Estimates for ideal, clean interfaces

formula, method, remark, ideal work of separation [J/m^2]
cubic YH2(111) grown on hexagonal ZnO(0001)B, surrogate r2SCAN+rVV10, this method failed a lab check: work of separation, 2.35
monoclinic Pb2O3(10-1) grown on orthorhombic Sc2Te3(001), surrogate r2SCAN+rVV10, -, 1.22
cubic VH2(111) grown on hexagonal NbSe2(0001), surrogate r2SCAN+rVV10, -, 1.2
trigonal Ti2O(0001) grown on tetragonal Ga2Te5(101), surrogate r2SCAN+rVV10, this method failed a lab check: work of separation, 3.32
cubic PbS(110) grown on orthorhombic ScAlN2(010) [wurtzite (10-10)], surrogate r2SCAN+rVV10, -, 1.39
Ce(111) on Nb-ended NbB2(0001) (aluminium diboride structure), surrogate r2SCAN+rVV10, "this method has passed no lab check, and failed one on pairs that react", 3.48
cubic Mo3Si(110) grown on cubic Laves phase MgCu2(110), surrogate r2SCAN+rVV10, -, 4.76
Cmcm HfGe2(010) on Pa-3 PtP2(100), surrogate r2SCAN+rVV10, this method failed a lab check: work of separation, 2.77
cubic SrPd2(100) grown on B1 LiF(100), surrogate r2SCAN+rVV10, this method failed a lab check: work of separation, 0.54
P4/nmm ZrS(001) on P213 RuGe(100), surrogate r2SCAN+rVV10, this method failed a lab check: work of separation, 1.55
cubic Co2MnSi(111) grown on rhombohedral Ti8C5(0001), surrogate r2SCAN+rVV10, -, 4.57
cubic LaB6(111) grown on 413 MAX phase AlTi4N3(0001), surrogate r2SCAN+rVV10, -, 3.97